Machine-learning estimates, not calculations

Calculations on the cubic Laves phase LuIr2 (111)/MAX-phase Ti2GaN (0001) interface with ML-estimated r2SCAN+rVV10 yield an ideal work of separation of 5.88 J m⁻².
With ML-estimated r2SCAN+rVV10, we obtain for the cubic TbHg (111)/orthorhombic YAlO3 (110) interface (remark: this method failed a lab check: work of separation) an ideal work of separation of 1.89 J m⁻².